Estimates, from a fitted model

ML-estimated linear coefficient of thermal expansion [10⁻⁶/K]
Ca0.9Co0.1O, 12.6
SrCdC (I-4c2, #120), 12.6
MnLiBS3 (P-6, #174), 13.1
Fe1.3Rh0.7, 9.6
Bi2AlP3, 10.7
HInMo2O8, 12.2
Rh0.97Yb0.03BO3, 5.2
Be2TeO4, 12.4